| compound | space group | functional | result |
|---|---|---|---|
| Zr$_2$CuSi$_3$ | P6/mmm | ML-DFT (r2SCAN) | Debye temperature of the mean phonon frequency 463 K |
| Zr6MgC4 | Cmcm | ML-DFT (r2SCAN) | daylight through a 10 nm film 34.2 % |